Surrogate-model predictions

compound & space group & case & functional & migration barrier [eV] \\
\hline
wurtzite aluminium nitride & P6$_3$mc, no. 186 & Co$_{\mathrm{i}}$ migration, +2 charge state & ML-estimated hybrid DFT (HSE06) & 1.63 \\